# Approximate values from a learned model for possibly hypothetical materials (not calculations)

With ML-r2SCAN+rVV10, we obtain for amorphous silicon tungsten aluminum oxide (W/(Si+W+Al) = 0.2, Al/(Si+W+Al) = 0.18) (remark: a learned potential made the glass) a bond length averaged over all bonds of 1.704 Å.
With ML-r2SCAN, we obtain for orthorhombic NaH₂PO₄ in No. 33 a maximum effective transverse piezoelectric coefficient e31,f of 0.200 C/m².
Calculations on orthorhombic BaNi₂In₃ in No. 63 with ML-r2SCAN yield an imaginary dielectric function ε2 (interband only) at 1.25 eV of 22.1.
With ML-r2SCAN+rVV10, we obtain for a-HfO2-SiO2-TiO2-ZrO2 (molar ratio 73:16:7:4) (remark: a learned potential made the glass) a bond length averaged over all bonds of 2.040 Å.
With ML-r2SCAN with HSE06 band edges, we obtain for Al_Mg in monoclinic Mg₅CdO₆ in No. 12 (in the growth that favours it most) (remark: further charges may be stable) a defect formation energy ΔHD,q (q = 0, EF = EV) of 2.64 eV.
With ML-HSE06, we obtain for TlNa3O4 in Fm-3m a predicted lowest direct energy gap with spin–orbit effects of 2.26 eV.
Calculations on trigonal GeMo₉Au₂N₃ in No. 143 with ML-r2SCAN yield a localized surface plasmon resonance quality factor −ε1/ε2 at 633 nm of 0.06.
With ML-r2SCAN and PBEsol+U, we obtain for monoclinic Rb₆ScAs₃F₁₃ in No. 4 a maximum k_t² of 1.85 %.
With ML-r2SCAN, we obtain for Y6CuAg2 in Immm a largest principal plasma frequency of 1.91 eV.
Calculations on monoclinic AgY₂AuSe₄ in No. 14 with ML-DD-r2SCANH with spin-orbit coupling yield a minimum direct energy gap less the fundamental gap with the dielectric-dependent hybrid DD-r²SCANH of 0.051 eV.
With ML-r2SCAN, we obtain for trigonal WPd₆Zn in No. 164 an elastic stiffness C33 of 307 GPa.
With ML-r2SCAN, we obtain for tetragonal Ti₄SnSb₂ in No. 140 a minimum plasma frequency of 1.64 eV.